# Surrogate-model predictions for real and hypothetical materials (not simulated directly)

formula	space group	case	theory	remark	result
ZnCdSiSnP4	C2	-	ML-r2SCAN	without LO-TO splitting	highest optical phonon frequency at Γ 464 cm-1
Sr2SI2 (01-11) surface	P-3m1	-	ML-r2SCAN	-	valence band maximum below the vacuum level 5.79 eV
amorphous SiO2/HfO2 with a mixed-oxide dipole layer (75% Sm, 25% Mg)	-	-	ML-r2SCAN	a learned potential made the glass; this method failed a lab check; the HfO2 is largely crystalline	shift in threshold voltage -0.477 V
kotoite-type Mg3(BO3)2	-	F_O defect	ML-HSE06	further charges may be stable	E(0/-1) - E_VBM 5.58 eV